Surrogate-model predictions

Q: What does ML-predicted r²SCAN+rVV10 give for P6/mmm AlB2(10-12) on Imma Zn2SnO4(100) [spinel (110)] (remark: this method failed a lab check: work of separation)?
A: The work of separation is 2.16 J/m².

Task: estimate the ML-predicted r²SCAN+rVV10 result for CuI (111)B [F4̄3m] on AlSb (111)A [F4̄3m].
Answer: work of separation 0.88 J/m²

Q: What does ML-predicted r²SCAN+rVV10 give for HfSi (110) [Pnma] on Sr₂Si (001) [Pnma] (remark: this method failed a lab check: work of separation)?
A: The work of separation is 1.79 J/m².

Q: What does ML-predicted r²SCAN+rVV10 give for HgI₂ (001) [P4₂/nmc] on MnF₂ (100) [P4₂/mnm]?
A: The work of separation is 0.2 J/m².

Task: estimate the ML-predicted r²SCAN+rVV10 result for YVO₄ (110) covered by Sn (100) (remark: this method failed a lab check: a work of adhesion's change between two substrates).
Answer: work of separation 0.44 J/m²

Task: estimate the ML-predicted r²SCAN+rVV10 result for Cmcm LaRh(001) on Pnma TiB(001).
Answer: work of separation 3.09 J/m²

Task: estimate the ML-predicted r²SCAN+rVV10 result for Pd₂Ge (101̄0) [P6̄2m] on Ta₂Te₃ (201̄) [C2/m].
Answer: work of separation 1.14 J/m²

Task: estimate the ML-predicted r²SCAN+rVV10 result for Zr₅Te₄ (110) [I4/m] on ScSe (100) [Fm3̄m].
Answer: work of separation 0.86 J/m²

Task: estimate the ML-predicted r²SCAN+rVV10 result for Pm-3m TbMg(110) on Fm-3m K2Se(111) (remark: this method failed a lab check: work of separation).
Answer: work of separation 0.34 J/m²

Task: estimate the ML-predicted r²SCAN+rVV10 result for R3m GeTe(11-20) on R-3m Ca2AsI(10-14).
Answer: work of separation 0.63 J/m²

Task: estimate the ML-predicted r²SCAN+rVV10 result for Ta₂B (101) [I4/mcm] on NbAs (103) [I4₁md].
Answer: work of separation 3.45 J/m²

Task: estimate the ML-predicted r²SCAN+rVV10 result for Fd-3m ZrW2(110) on Pnma Pt3Ge2(100).
Answer: work of separation 5.07 J/m²

Q: What does ML-predicted r²SCAN+rVV10 give for MoSi-terminated Mo₃Si (001) covered by Ca (001) (remark: this method has passed no lab check, and failed one on pairs that react)?
A: The work of separation is 2.23 J/m².

Task: estimate the ML-predicted r²SCAN+rVV10 result for P63/mmc Co(0001) on Cmcm Sr3Sn2O7(100) (remark: this method failed a lab check: work of separation).
Answer: work of separation 0.74 J/m²

Task: estimate the ML-predicted r²SCAN+rVV10 result for PrOCl (001) [P4/nmm] on BaTiO₃ (110) [P4mm].
Answer: work of separation 0.77 J/m²

Task: estimate the ML-predicted r²SCAN+rVV10 result for NbPd₃ (101) [I4/mmm] on Nb₃B₂ (100) [P4/mbm].
Answer: work of separation 5.29 J/m²

Task: estimate the ML-predicted r²SCAN+rVV10 result for Ca₃SnO (110) [Pm3̄m] on HgCdTe₂ (100) [P4̄m2] [zincblende (110)].
Answer: work of separation 1.51 J/m²

Task: estimate the ML-predicted r²SCAN+rVV10 result for Fm-3m Co2MnSi(211) on Pnma GeS(100) (remark: this method failed a lab check: work of separation).
Answer: work of separation 1.46 J/m²

Task: estimate the ML-predicted r²SCAN+rVV10 result for Hf (0001) [P6₃/mmc] on NaCl (110) [Fm3̄m] (remark: this method failed a lab check: work of separation).
Answer: work of separation 0.77 J/m²

Q: What does ML-predicted r²SCAN+rVV10 give for NiSb₂ (010) [Pnnm] on AgGaS₂ (110) [I4̄2d] (remark: this method failed a lab check: work of separation)?
A: The work of separation is 0.7 J/m².

Q: What does ML-predicted r²SCAN+rVV10 give for P-3m1 TiTe2(0001) on I41/amd YSi2(001)?
A: The work of separation is 0.45 J/m².

Q: What does ML-predicted r²SCAN+rVV10 give for HfC (100) [Fm3̄m] on NbAu₂ (112̄0) [P6/mmm]?
A: The work of separation is 2.65 J/m².

Q: What does ML-predicted r²SCAN+rVV10 give for HfRu (100) [Pm3̄m] on Tc (101̄0) [P6₃/mmc]?
A: The work of separation is 4.85 J/m².

Q: What does ML-predicted r²SCAN+rVV10 give for Zr (101̄0) [P6₃/mmc] on Ta₃B₂ (100) [P4/mbm]?
A: The work of separation is 4.75 J/m².